Machine-learning estimates, not calculations

Compound & Theory & Work of separation [J/m^2] \\
\hline
cubic CoGa(110)/Chevrel-phase Mo$_{3}$Te$_{4}$(10-11) interface & estimated r2SCAN+rVV10 & 1.12 \\